Estimates, from a fitted model

For each compound: ML-estimated elastic constant C44 [GPa]; ML-estimated incompressibility [GPa]
K0.6Cs0.4Yb3F10: 31, 60
TlZnF3: 35, 76
HfVMo: 45, 171
HoH1.06O0.94: 61, 119
Mg3Al2Sn3O12: 80, 159
R-3m CdCl0.8Br1.2: 7.3, 22.6
Ir0.58Sn0.42S2: 37, 67
Yb6Cu23: 43, 97
SiAg3: 36, 106
Co0.05Mo0.95: 100, 267
Im-3m Mo0.8Fe0.2: 110, 253
AlTaCu2: 100, 159
Co0.06Mg0.94O: 150, 165
MnGeCu1.97Ag0.03: 68, 110
GaZn2: 36, 74
Ta4.85Ir0.15Si3: 130, 227
Ni0.99Ga0.01: 130, 187
InTl0.04P0.96: 44, 68
Fm-3m Be0.142Cu2.9492Ge0.8179Si0.0909: 60, 132
Cu5Pt2F18: 26, 38.8
Cs0.95Na0.05Cl: 7.3, 17.7
GeO: 43, 39.6
Rb3NaCr2O8: 14, 30.7
P6/mmm SnPd5: 50, 168
I4_1md LaSi1.4Pt0.6: 56, 115
I4/mmm YCo2B2C: 59, 192
COs: 150, 369
Zn0.986Te0.5663S0.1888Sb0.259: 31, 57
Fe0.03Co6.29Al0.8W0.88: 160, 209
KAgBr2: 6.8, 22.8
Tm2TeS4: 18, 54
SnN0.2O1.8: 80, 192